# Approximate values from a learned model (not first-principles results)

CaYPdGa (space group P-3) was studied in ML-HSE06, where its estimated energy gap equals 0.0 eV. Within ML-r2SCAN, the (001) surface plane of CaPd2C2O (space group P4/nmm) is found to have a γ_surf of 0.7 J m-2. amorphous ZrLaTaTeOx (Zr:La:Ta:Te = 40:32:21:7) was studied in ML-r²SCAN with HSE06's shift (remark: a learned potential made the glass; this method failed a lab check), where its estimated optical band gap Eg from the Tauc plot equals 4.7 eV. Within ML-r2SCAN, crystalline NbZrC2 on an a-ZrO2 substrate, with 4.5 O/nm² at the interface (remark: a learned potential made the glass; this method failed a lab check) is found to have an effective work function (EWF) of 3.6 eV. Within ML-r²SCAN+rVV10, amorphous Sb34Al21Bi45 (remark: a learned potential made the glass) is found to have a modulus of elasticity in tension of 37 GPa. Within ML-r2SCAN, Hf2Ni on Si(110), with segregated Mo is found to have an interface energy of -0.1 J m-2. Within ML-r²SCAN+rVV10 with HSE06 band edges, I4/mmm In(101) on Fm-3m TbN(100) (remark: this method failed a lab check; 4f levels left out) is found to have an n-type Schottky barrier height of -0.3 eV. the HfSiS/HfSe2 monolayer junction was studied in ML-r²SCAN+rVV10, where its Wad (unrelaxed) equals 0.3 J m-2.